CuInGe2P4 in Pc was studied in ML-r²SCAN+rVV10, where its net magnetization equals 0.000 μB per atom.